Estimates for ideal, clean interfaces

Calculations on B2 TiRe(110) deposited on cubic LaNi2(100) with estimated r2SCAN+rVV10 yield a work per unit area to separate the interface into two free surfaces of 3.79 J m-2.
With estimated r2SCAN+rVV10, we obtain for orthorhombic PtGe2(010) deposited on orthorhombic PdGe(111) a work per unit area to separate the interface into two free surfaces of 2.06 J m-2.